Machine-learning estimates, not calculations

Crystal & Functional & Remark & Result \\
\hline
Ni(111)/In2O3(11−20) (corundum structure) stack & ML-estimated r2SCAN+rVV10 & this method failed a lab check: a work of adhesion's change between two substrates & interfacial cleavage energy 1.8 J/m^2 \\
SrTiO3(100) (Pm-3m)/GeTe(100) (Fm-3m) stack & ML-estimated r2SCAN+rVV10 & - & work of separation (WoS) 0.6 J/m^2 \\
TiB(001) (Pnma)/Pd2Ge(10-10) (P-62m) stack & ML-estimated r2SCAN+rVV10 & - & work of separation (WoS) 3.7 J/m^2 \\
LaScO3(100) (Pnma)/InP(110) (F-43m) stack & ML-estimated r2SCAN+rVV10 & - & work of separation (WoS) 1.3 J/m^2 \\
TaNi3(001) (Pmmn)/GaN(11-20) (P63mc) stack & ML-estimated r2SCAN+rVV10 & this method failed a lab check: work of separation & work of separation (WoS) 2.4 J/m^2 \\
I41/amd Mo2N(001) on I-43d Cu15Si4(100) & ML-estimated r2SCAN+rVV10 & - & work of separation (WoS) 2.9 J/m^2 \\
Ir(001)/SrO-terminated SrTiO3(001) (cubic perovskite structure) stack & ML-estimated r2SCAN+rVV10 & this method failed a lab check: a work of adhesion's change between two substrates & interfacial cleavage energy 1.2 J/m^2 \\
SiSe2(100) (Ibam)/AgCoO2(0001) (P63/mmc) stack & ML-estimated r2SCAN+rVV10 & - & work of separation (WoS) 0.6 J/m^2 \\
CaI2(0001) (P-3m1)/Li3N(10-10) (P6/mmm) stack & ML-estimated r2SCAN+rVV10 & - & work of separation (WoS) 0.2 J/m^2 \\
YGa2(0001) (P6/mmm)/La(111) (Fm-3m) stack & ML-estimated r2SCAN+rVV10 & - & work of separation (WoS) 2.5 J/m^2 \\
TbZn(100) (Pm-3m)/HfSe3(001) (P21/m) stack & ML-estimated r2SCAN+rVV10 & this method failed a lab check: work of separation & work of separation (WoS) 2.8 J/m^2 \\
BaF2(110) (Fm-3m)/GeTe(110) (Fm-3m) stack & ML-estimated r2SCAN+rVV10 & - & work of separation (WoS) 0.3 J/m^2 \\